# Output of a DFT surrogate for real and hypothetical materials (not simulated directly)

Compound, Symmetry, Case, Method, Remark, Transition level above valence band (0/-1) [eV]
CaAgSbTe3, P2_1/m, lithium substitutional on calcium, ML-DD-RSH-CAM, further charges may be stable, 0.00
Mg3ZnO4, P-43m, oxygen-on-zinc antisite defect, ML-r2SCAN+rVV10 with HSE06 band edges, further charges may be stable, 2.77
MgZrIrIn, F-43m, cobalt substitutional on indium, ML-r2SCAN with HSE06 band edges, further charges may be stable, 0.19
Ag2CdO4, I4_1/a, carbon substitutional on oxygen, ML-HSE06, further charges may be stable, 2.02
GaP, F-43m, magnesium substitutional on gallium, ML-HSE06, further charges may be stable, 0.05
Ba3Sr4O7, Immm, potassium substitutional on barium, ML-DD-RSH-CAM, further charges may be stable, 1.40
BaSiF6, R-3m, aluminum substitutional on silicon, ML-r2SCAN with HSE06 band edges, further charges may be stable, 2.59
BaAl(GaO3)F2, P-62c, potassium substitutional on barium, ML-r2SCAN with HSE06 band edges, further charges may be stable, 1.37